A fitted model's guesses.

According to ML-r²SCAN, MgY2Dy2SrS8 [P-4] has an effective mass of electrons of 0.61 m_e.

According to ML-r²SCAN, V4CdSe4S [C2] has an ε_elec from r2SCAN of 10.3.

At the ML-r²SCAN+rVV10 with HSE06 band edges level, TaBO4(110) [I4_1/amd] grown on ErNiSb(100) [F-43m] (remark: 4f levels left out) shows a valence band offset of TaBO4 with respect to ErNiSb of -4.50 eV.

According to ML-r²SCAN+rVV10 with HSE06 band edges, S vacancy in CsNaZnS2 [C2/c] (in the growth that favours it most) (remark: further charges may be stable) has a defect formation energy at mid-gap of 1.38 eV.

According to ML-r²SCAN, CuV3 [Pm-3n] has a room-temperature resistivity of 98 μΩ·cm.

At the ML-r²SCAN level, a neutral missing Cu atom in SrCuSe [Pnma] (Cu-rich limit) shows a formation energy E_f of -0.61 eV.

According to ML-r²SCAN, the (10-14) surface of Sc4NiRh2 [R-3m] has an adsorption energy of CH3 calculated with the r²SCAN functional of -0.07 eV.

At the ML-r²SCAN level, tetragonal PtO (remark: without LO-TO splitting) shows a top zone-centre optical mode of 646 cm-1.

At the ML-r²SCAN level, the crystalline Mo3YN4/HfO2 interface (remark: a learned potential made the glass) shows an unrelaxed work of adhesion of 2.38 J m-2.

At the ML-HSE level, BiPo [P6_3/mmc] shows a predicted band gap of 0.00 eV.

According to ML-r²SCAN+rVV10, the Ba3Mg(110) surface [Fm-3m] has a workfunction of 2.57 eV.

According to ML-r²SCAN+rVV10 with HSE06 band edges, CuAu(101)/Y2Si2O7(111) (thortveitite type) has a Schottky barrier height for electrons of 2.89 eV.

At the ML model of the study of adsorption in HSE06+D4 (starting from r²SCAN+rVV10's structures) level, the Ni5Sc(10-10) surface [P6/mmm] shows a ΔE_O* (HSE06+D4) of -2.21 eV.

According to ML-r²SCAN, ZnPdScY [F-43m] has a heat of formation of -0.60 eV per atom.

At the ML-r²SCAN+rVV10 with HSE06 band edges level, Fd-3m TiW(110) [bcc (110)] on Pnma MoO3(100) (remark: this method failed a lab check) shows a Schottky barrier height for electrons of 0.17 eV.

According to ML-r²SCAN+rVV10, a-Nb2O5-HfO2 (36.1 mol% Nb2O5, balance HfO2) (remark: a learned potential made the glass) has a ρ of 6.43 g/cm^3.